Surrogate-model predictions

hexagonal Ta₂AlC(0001) on body-centered cubic Nb(110) by estimated r2SCAN+rVV10 => separation work 5.5 J/m²
D0a Cu₃Al(021) on orthorhombic CoGe₂(201) by estimated r2SCAN+rVV10 => separation work 2.46 J/m²
cubic LaPt₂(110) on spinel MgSc₂S₄(110) by estimated r2SCAN+rVV10 (remark: this method failed a lab check: work of separation) => separation work 2 J/m²
orthorhombic BaPd(010) on trigonal HfSe₂(0001) by estimated r2SCAN+rVV10 (remark: this method failed a lab check: work of separation) => separation work 1 J/m²
Pm-3n Mo3Ga(110) on F-43m GaAs(110) by estimated r2SCAN+rVV10 (remark: this method failed a lab check: work of separation) => separation work 2.66 J/m²
P63/mmc Lu(10-11) on Fm-3m Li3Sb(111) by estimated r2SCAN+rVV10 (remark: this method failed a lab check: work of separation) => separation work 1.26 J/m²
tetragonal Pt₂Si(101) on C11b TaNi₂(001) by estimated r2SCAN+rVV10 => separation work 3.69 J/m²
tetragonal MoSi₂(101) on tetragonal SrWO₄(101) by estimated r2SCAN+rVV10 (remark: this method failed a lab check: work of separation) => separation work 0.64 J/m²